Values estimated by a neural network for real and hypothetical materials (not calculations)

ML-r2SCAN+rVV10 predicts that 71SiO2·18ZrO2·11SrO glass (remark: a learned potential made the glass) has a dens. of 3.03 g/cm³.
ML-r2SCAN+rVV10 predicts that Ge34As18Sb28Se20 glass (remark: a learned potential made the glass) has a dens. of 5.34 g/cm³.